README: all listed values are machine-learned estimates of what the stated method would give and should not be cited as calculations or measurements. Some random noise has been added.

Turning to the niobium(110)/N-terminated ditantalum nitride (-12-11) interface with 7.8e14 N atoms per square centimetre (remark: this method has passed no lab check, and failed one on pairs that react), the surrogate r2SCAN+rVV10 separation energy per unit area (after relaxation, impurity kept on the side that minimizes the energy) amounts to 3.37 J/m2.
The entry for copper(001) in contact with ZrO2-terminated barium zirconate (001) across an interface containing 5.7e14 atoms/cm² of C (remark: this method failed a lab check: a work of adhesion's change between two substrates) records the surrogate r2SCAN+rVV10 relaxed adhesion energy (work per area to split the interface, minimized over which surface keeps the impurity) as 1.0 J/m2.
At the surrogate r²SCAN level, the interfacial work of separation (both surfaces relaxed, impurity retained by the one that binds it more strongly) for thallium(0001) on ditungsten carbide (111) with 9.5 atoms/nm² of P trapped beneath the film (remark: not checked against measurements) is 0.7 J/m2.
The surrogate r²SCAN prediction for the relaxed separation energy per unit area of an interface holding H at a coverage of 0.56 ML between titanium nitride (001) and nickel germanide (111) (remark: not checked against measurements) is 0.04 J/m2.
[surrogate r2SCAN+rVV10] The relaxed separation work for rhodium(001) on rutile-structured titanium dioxide (110) with F at a dose of 3.9e14 cm^-2 where the two meet (remark: this method failed a lab check: a work of adhesion's change between two substrates) is 1.8 J/m2.
[surrogate r²SCAN] The separation energy per unit area (after relaxation, impurity kept on the side that minimizes the energy) for a layer of titanium aluminide (101) on a substrate of baddeleyite-structured hafnium oxide (-111) with a sheet density of 6.1e14 S atoms per cm² sandwiched between them (remark: not checked against measurements) is 0.7 J/m2.
Within the surrogate r2SCAN+rVV10 approximation, the relaxed work of separation (cost per unit area of detaching the film, with the impurity on the more favourable face) for molybdenum(110) on lanthanum scandate (001) with S at a coverage of 3/4 ML where the two meet (remark: this method failed a lab check: a work of adhesion's change between two substrates) takes the value about 0.61 J/m2.
We report the surrogate r²SCAN relaxed interfacial work of separation for the cobalt(0001)/Ta-terminated tungsten carbide-structured tantalum nitride (10-11) boundary decorated with 2.5 Al atoms per square nanometre (remark: not checked against measurements) as 4.4 J/m2.
For nickel(001)/yttrium fluoride (111) with Ti at 0.89 monolayer coverage between film and substrate (remark: this method failed a lab check: a work of adhesion's change between two substrates), the relaxed adhesion energy (work per area to split the interface, minimized over which surface keeps the impurity) expected from surrogate r2SCAN+rVV10 is about 1.5 J/m2.
Going by surrogate r²SCAN, the work of adhesion (energy per area to part the interface into relaxed surfaces, leaving the impurity where the energy is lower) for a layer of platinum(111) on a substrate of Al2SiO5(001) with 5.7 atoms/nm² of O sandwiched between them (remark: not checked against measurements) should be 0.7 J/m2.
The work of separation (relaxed separated slabs minus the joined interface, per unit area, with the impurity on its preferred side) that surrogate r²SCAN assigns to the niobium(110)/magnesium titanate (10-14) junction incorporating 0.89 ML of C (remark: not checked against measurements) is 0.2 J/m2.
According to surrogate r²SCAN, the relaxed film-substrate work of separation for CuPd(110) in contact with rutile-structured germanium dioxide (110) across an interface containing 5.6 atoms of O per square nanometre (remark: not checked against measurements) equals 0.9 J/m2.
For an interface holding a sheet density of 4.0e14 Cl atoms per cm² between titanium(0001) and niobium monoxide (110) (remark: this method has passed no lab check, and failed one on pairs that react), the surrogate r2SCAN+rVV10 relaxed work of separation is 2.45 J/m2.
The surrogate r2SCAN+rVV10 result for the relaxed adhesion energy (work per area to split the interface, minimized over which surface keeps the impurity) of cadmium(0001)/tetragonal zirconia-structured zirconia(101) with 8.8 O atoms per square nanometre between film and substrate (remark: this method failed a lab check: a work of adhesion's change between two substrates) is 0.7 J/m2.
